Note: every value here is a machine-learned estimate of the named method's result; none was calculated or measured. Some random noise has been added.

Method: ML-HSE06; property: binding energy; structure: the Fe interstitial paired with Pt at an interstitial site at nearest-neighbour distance in SiGe (F-43m) (remark: all defects neutral); value: about 1.3 eV.
Here the binding energy of the added interstitial for an extra Li atom between lattice sites bound to a vacancy with one Be on neighbouring lattice sites in germanium (remark: all defects neutral) is given by ML-HSE06 as 1.9 eV.
If ML-HSE06 is used for a single Pd interstitial immediately neighbouring interstitial Pt in silicon, the resulting defect-pair binding energy (all species neutral, positive for attraction) is 1.50 eV.
What does ML-HSE06 give for the overall binding energy of a vacancy whose nearest neighbours include three Ge and one B in Si (remark: all defects neutral)? about 2.15 eV.
For the defect in germanium made by adding Co at an interstitial site to a complex of one vacancy and one P on adjoining lattice sites, the interstitial trapping energy (energy before capture minus energy after, neutral charge states throughout) expected from ML-HSE06 is about 3.9 eV.
The table lists the ML-HSE06 total binding energy for a vacancy decorated with one Zn and two Bi on adjacent substitutional sites in silicon (remark: all defects neutral) as 5.9 eV.
For a monovacancy with four B substituted in its first shell in silicon after capturing the Fe interstitial, the ML-HSE06 sequential binding energy (energy with which the preformed neutral cluster holds one further neutral interstitial) is 2.0 eV.
